{"formula": "Ir4Be3Zn", "sg": "P4/mmm, no. 123", "xc": "ML-r2SCAN meta-GGA", "permittivity at 633 nm (ε1)": -6.0}
{"formula": "V3NbC2Sb2", "sg": "P3m1", "xc": "ML-r2SCAN meta-GGA", "permittivity at 633 nm (ε1)": -4.3}
{"formula": "Ni2RhGa", "sg": "P-62c", "xc": "ML-r2SCAN meta-GGA", "permittivity at 633 nm (ε1)": -8.0}
{"formula": "GaFe16B3", "sg": "Fmmm, no. 69", "xc": "ML-r2SCAN meta-GGA", "permittivity at 633 nm (ε1)": -2.3}
{"formula": "Zr4SnCSb", "sg": "Cmcm, no. 63", "xc": "ML-r2SCAN meta-GGA", "permittivity at 633 nm (ε1)": 4.4}
{"formula": "La3CrGeIr15Pd", "sg": "F222, no. 22", "xc": "ML-r2SCAN meta-GGA", "permittivity at 633 nm (ε1)": -6.8}
{"formula": "Mn2InCu2AuZn2", "sg": "P-4m2", "xc": "ML-r2SCAN meta-GGA", "permittivity at 633 nm (ε1)": -6.4}
{"formula": "Zr2Ni12B7P", "sg": "I4/mmm, no. 139", "xc": "ML-r2SCAN meta-GGA", "permittivity at 633 nm (ε1)": -2.3}